Values estimated by a neural network for known or invented materials (not first-principles results).

When Fm-3m SnTe(111) on P212121 BaSiO3(001) is calculated with ML-r2SCAN+rVV10 (remark: this method failed a lab check), the work of separation is 0.50 J/m2.